Estimates from a network trained on simulations (not first-principles results):

| crystal | space group | case | method | remark | result |
|---|---|---|---|---|---|
| In2Te3 | P61 | (10-10) surface plane | ML-r²SCAN | - | surface formation energy 0.28 J m-2 |
| TiAu2HgSe4 | C2221 | (011) surface plane | ML-r2SCAN+rVV10 | - | valence band maximum below the vacuum level 5.78 eV |
| Sr2Hg4Te3As5 | Pnma | - | ML-r²SCAN | - | E_form -0.50 eV atom⁻¹ |
| two-layer Sn3S4 slab | - | - | ML-r2SCAN+rVV10 | this method failed a lab check | interfacial work of separation 0.347 J m-2 |